Estimated by a model fitted to DFT

estimated r2SCAN+rVV10 predicts that the P6<sub>3</sub>/mmc Mg (0001)/Cmc2<sub>1</sub> BaMgF<sub>4</sub> (010) interface (remark: this method failed a lab check: work of separation) has an interfacial work of separation of 0.33 J m⁻².
estimated r2SCAN+rVV10 gives Fd-3m SrPd2(100) on I4/mmm SrGa4(101) an interfacial work of separation of 2.44 J m⁻².